{"compound": "Ag2 Ba1 S1 Te3 Zr1", "space_group": "P1", "method": "ML-r²SCAN and r²SCAN+rVV10", "optical dielectric constant": 8.4}
{"compound": "O1 Pb1", "space_group": "P63mc", "method": "ML-HSE", "optical dielectric constant": 5.69}
{"compound": "Al1 Ru1 Ti2", "space_group": "F-43m", "method": "ML-r²SCAN", "shear modulus G [GPa]": 50}
{"compound": "O10 P2 Pb2 W1", "space_group": "P-1", "system": "single Pb ↔ W site swap, charge: 0", "method": "ML-r²SCAN", "site-exchange energy for two neighboring atoms [eV]": 3.50}
{"compound": "Sn3Ir2Te3", "space_group": "R-3", "system": "(10-11) surface", "method": "ML-r²SCAN", "ionisation energy [eV]": 4.86}
{"compound": "Ba1 Hf1 O8 P2", "space_group": "Cmme", "system": "substitutional La impurity at the Ba site (LaBa), growth conditions most conducive to defect formation", "method": "ML-r²SCAN with HSE06 band edges", "remark": "further charges may be stable", "formation energy for E_F in the middle of the band gap [eV]": 0.26}
{"compound": "CaBiSiS4", "space_group": "P4/nnc", "system": "(100) surface", "method": "ML-r²SCAN", "surface energy γ [J m-2]": 0.24}
{"compound": "As4 Hg3 K2 Si1(0 1 0)", "space_group": "C222", "method": "ML-r²SCAN", "ionisation energy [eV]": 3.02}
{"compound": "Bi4 Co2 Mo3 O16", "space_group": "Pm-3m", "method": "ML-r²SCAN+U", "remark": "without LO-TO splitting", "highest optical phonon frequency at Γ [cm^-1]": 818}
{"compound": "a-Fe59Nb14Ta11Si16", "method": "ML-r²SCAN", "remark": "a learned potential made the glass; the modulus is about 15% above a fully relaxed glass's", "Young modulus [GPa]": 156}
{"compound": "PbHf0.25Sn0.75O3/LaScO3 interface grown on LaYO3(001)", "method": "an ML model of a dielectric-dependent hybrid + spin-orbit coupling", "remark": "this method failed a lab check", "E_c(second layer) - E_c(first layer) [eV]": 2.21}
{"compound": "LaCuZn", "space_group": "P4332", "method": "ML-r²SCAN", "bulk modulus [GPa]": 66}
{"compound": "stack with a mixed oxide of praseodymium (50%) and tantalum (50%) between amorphous SiO2 and amorphous HfO2", "method": "ML-r²SCAN", "remark": "a learned potential made the glass; this method failed a lab check; the HfO2 is largely crystalline", "ΔV_th [V]": -0.326}
{"compound": "crystalline Ti3NbN4 on Al2O3, with 4.5 interfacial O atoms per nm²", "method": "ML-r²SCAN", "remark": "a learned potential made the glass", "work of separation with slabs frozen at the interface geometry [J m-2]": 3.82}
{"compound": "Lu1 O4 Ta1", "space_group": "I41/a", "system": "native O interstitial (O_{i}), growth conditions most conducive to defect formation", "method": "ML-r²SCAN with HSE06 band edges", "remark": "further charges may be stable", "formation energy for E_F in the middle of the band gap [eV]": 1.91}
{"compound": "CaCu4Au", "space_group": "Cmmm", "method": "ML-GGA-PBEsol", "electron-phonon resistivity at 300 K [μΩ cm]": 6.2}
{"compound": "SiNi2Sn2O8", "space_group": "C2/c", "system": "Ni migration by the vacancy mechanism, charge: 2, path: the easiest", "method": "ML-HSE06 on a learned potential's paths", "migration barrier [eV]": 1.53}
{"compound": "ReMnCo6", "space_group": "P4/mmm", "method": "ML-r²SCAN", "shear modulus G [GPa]": 111}
{"compound": "KTa0.5Nb0.5O3/BaTiO3 interface grown on SrTiO3(001)", "method": "an ML model of a dielectric-dependent hybrid + spin-orbit coupling", "remark": "this method failed a lab check", "E_v(first layer) - E_v(second layer) [eV]": -0.46}
{"compound": "melt-quenched amorphous Ge34As28Te25Se13", "method": "ML-r²SCAN with HSE06's shift", "remark": "a learned potential made the glass; this method failed a lab check", "estimated optical band gap (Tauc) [eV]": 0.61}
{"compound": "Bi2 S1 Se2", "space_group": "R-3m", "system": "substitutional F impurity at the S site (FS)", "method": "ML-r²SCAN with HSE06 band edges", "remark": "further charges may be stable", "acceptor level (0/-1) above E_v [eV]": 1.00}
{"compound": "Co3 Ge2 La8 Mg2 Pd2 Y2", "space_group": "Cmmm", "system": "diffusion of interstitial Ge, path: the easiest", "method": "ML-r²SCAN on a learned potential's paths", "migration barrier [eV]": 0.92}
{"compound": "As2 Mg2 Sr1(10-11)", "space_group": "P-3m1", "system": "from the bulk band edges", "method": "ML-HSE", "ionisation energy [eV]": 4.00}
{"compound": "Cs1 Dy1 S2", "space_group": "R-3m", "system": "temperature: 300 K", "method": "ML-r²SCAN+rVV10", "lattice thermal conductivity κ_pure of isotopically pure material [W/m-K]": 4.0}
{"compound": "melt-quenched amorphous Ge7Sb43Se50", "method": "ML-r²SCAN+rVV10", "remark": "a learned potential made the glass", "Young modulus [GPa]": 21.3}
{"compound": "monolayer MoSSe (Se side down) on TaN(110)", "method": "ML-r²SCAN+rVV10 with HSE06 band edges", "remark": "this method failed a lab check", "electron injection barrier [eV]": 0.61}
{"compound": "β-AlGaO3/β-Al0.5In0.25Ga1.25O3 on β-Al0.5Ga1.5O3(−201)", "method": "an ML model of a dielectric-dependent hybrid + spin-orbit coupling", "remark": "this method failed a lab check", "E_v(first layer) - E_v(second layer) [eV]": -0.38}
{"compound": "SrHfO3/SrSnO3 interface grown on AgTa0.25Nb0.75O3(001)", "method": "an ML model of a dielectric-dependent hybrid + spin-orbit coupling", "remark": "this method failed a lab check", "E_c(second layer) - E_c(first layer) [eV]": -2.06}
{"compound": "B2 Fe2 O8 P1", "space_group": "C2/c", "method": "ML-r²SCAN", "κ_L (avg., isotopically pure, 300 K, r2SCAN-BTE) [W/m-K]": 9.3}
{"compound": "C9H7BrCuN3O2", "space_group": "P-1", "method": "ML-r²SCAN+rVV10", "hole effective mass [m_0]": 10.6}
{"compound": "Nd2TaNbTe8", "space_group": "C2", "method": "ML-r²SCAN, quasi-harmonic to first order", "α_V/3 at 300 K (r2SCAN) [×10⁻⁶ K⁻¹]": 17.6}
{"compound": "amorphous Sn87Hf7Al6 oxide", "method": "ML-r²SCAN+rVV10", "remark": "a learned potential made the glass", "formation energy E_f [eV per atom]": -1.94}